Machine-learning estimates, not calculations

gallium phosphide, complex formed by substitutional oxygen on the phosphorus site and interstitial lithium (O_P–Li_i); ML-HSE06; E_bind (positive means attraction) for (O_P–Li_i)⁰ formed from O_P¹⁻ + Li_i¹⁺ 1.03 eV
α-alumina, complex formed by substitutional lithium on the aluminum site and substitutional molybdenum on the aluminum site (LiAl–MoAl); ML-predicted HSE06 (remark: shallow levels aren't counted); transition level ε(3-/2-) measured down from the CBM 0.84 eV